Estimates for ideal, clean interfaces

Within ML-estimated r2SCAN+rVV10, Pm-3m TmAu(111) on P63/mmc C(0001) is found to have an interfacial work of separation of 1.1 J/m².

Within ML-estimated r2SCAN+rVV10, monoclinic TaTe2(20-1) grown on monoclinic MoO2(10-1) is found to have an interfacial work of separation of 0.4 J/m².

Within ML-estimated r2SCAN+rVV10, rhombohedral As(0001) grown on WC-type MoP(10-11) is found to have an interfacial work of separation of 1.6 J/m².

α-Al(111) grown on ε-ZnO2H2(001) was studied in ML-estimated r2SCAN+rVV10 (remark: this method failed a lab check: work of separation), where its interfacial work of separation equals 1.3 J/m².

Within ML-estimated r2SCAN+rVV10, B2 TbMg(110) grown on orthorhombic FeP2(101) (remark: this method failed a lab check: work of separation) is found to have an interfacial work of separation of 3.2 J/m².

Within ML-estimated r2SCAN+rVV10, tetragonal Hf2Ge(211) grown on orthorhombic V2B3(010) is found to have an interfacial work of separation of 4.3 J/m².

cubic TiN(100) grown on anti-ThCr2Si2-type Gd2BiO2(001) was studied in ML-estimated r2SCAN+rVV10, where its interfacial work of separation equals 2 J/m².

Within ML-estimated r2SCAN+rVV10, P4/mmm FePt(101) on P212121 BaGeO3(001) (remark: this method failed a lab check: work of separation) is found to have an interfacial work of separation of 0.8 J/m².

cubic TiRu(110) grown on hexagonal TaS2(0001) was studied in ML-estimated r2SCAN+rVV10, where its interfacial work of separation equals 2.6 J/m².

Within ML-estimated r2SCAN+rVV10, chalcopyrite MgGeP2(100) grown on orthorhombic Ta3N5(110) is found to have an interfacial work of separation of 1.1 J/m².

hexagonal NbSi2(0001) grown on zinc-blende ZnTe(111)B was studied in ML-estimated r2SCAN+rVV10 (remark: this method failed a lab check: work of separation), where its interfacial work of separation equals 1.2 J/m².

Within ML-estimated r2SCAN+rVV10, I4/mmm Y2BiO2(101) on P63/mcm Hf5Si3(0001) is found to have an interfacial work of separation of 2.3 J/m².

Within ML-estimated r2SCAN+rVV10, hexagonal MoN(10-10) grown on hexagonal NbN(10-12) is found to have an interfacial work of separation of 4.6 J/m².

Within ML-estimated r2SCAN+rVV10, fcc Au(110) grown on orthorhombic PtGe(001) is found to have an interfacial work of separation of 2.2 J/m².

Within ML-estimated r2SCAN+rVV10, orthorhombic IrGe(001) grown on rhombohedral HgIn(10-14) is found to have an interfacial work of separation of 1.9 J/m².

cubic CoAl(110) grown on fluorite-type PtIn2(111) was studied in ML-estimated r2SCAN+rVV10, where its interfacial work of separation equals 2.2 J/m².

Within ML-estimated r2SCAN+rVV10, R-3 CaSnO3(01-12) on Immm Rb2PtS2(011) is found to have an interfacial work of separation of 0.5 J/m².

Within ML-estimated r2SCAN+rVV10, CsCl-type TbZn(110) grown on orthorhombic SrSi6N8(100) (remark: this method failed a lab check: work of separation) is found to have an interfacial work of separation of 2.5 J/m².

I41/amd YSi2(101) on I4/mcm Ni2B(101) was studied in ML-estimated r2SCAN+rVV10, where its interfacial work of separation equals 4 J/m².

Within ML-estimated r2SCAN+rVV10, tetragonal Ti2N(111) grown on orthorhombic Pd2B(110) is found to have an interfacial work of separation of 3.3 J/m².

cubic Sr3SnO(110) grown on Chevrel-phase Mo3Te4(01-12) was studied in ML-estimated r2SCAN+rVV10, where its interfacial work of separation equals 1 J/m².

hexagonal Hf(10-11) grown on tetragonal CoPt(001) was studied in ML-estimated r2SCAN+rVV10, where its interfacial work of separation equals 5.3 J/m².

orthorhombic MoP2(010) grown on enargite-type Cu3PSe4(110) was studied in ML-estimated r2SCAN+rVV10 (remark: this method failed a lab check: work of separation), where its interfacial work of separation equals 0.6 J/m².

Within ML-estimated r2SCAN+rVV10, hexagonal ZnO(10-10) grown on β-TeO3(01-12) is found to have an interfacial work of separation of 1.7 J/m².

cubic Yb(100) grown on orthorhombic TaNi3(001) was studied in ML-estimated r2SCAN+rVV10, where its interfacial work of separation equals 3 J/m².

Within ML-estimated r2SCAN+rVV10, cubic LaRu2(110) grown on cubic TbHg(100) is found to have an interfacial work of separation of 3.6 J/m².

Within ML-estimated r2SCAN+rVV10, rocksaline MgMoN2(0001) grown on rhombohedral Fe2O3(0001) is found to have an interfacial work of separation of 3.4 J/m².

Within ML-estimated r2SCAN+rVV10, NiAs-type RhTe(10-10) grown on lorándite TlAsS2(001) (remark: this method failed a lab check: work of separation) is found to have an interfacial work of separation of 0.3 J/m².

emplectite BiCuS2(100) grown on cubic Li2S(111) was studied in ML-estimated r2SCAN+rVV10, where its interfacial work of separation equals 0.5 J/m².

bcc Nb(110) grown on cubic LaPd3(100) was studied in ML-estimated r2SCAN+rVV10, where its interfacial work of separation equals 4.3 J/m².

the interface between RuAl(110) and shcherbinaite-structured V2O5(001) was studied in ML-estimated r2SCAN+rVV10 (remark: this method failed a lab check: a work of adhesion's change between two substrates), where its interfacial work of separation equals 1.4 J/m².

R-3m MoB2(10-14) on R-3m SmSI(0001) was studied in ML-estimated r2SCAN+rVV10 (remark: this method failed a lab check: work of separation), where its interfacial work of separation equals 0.4 J/m².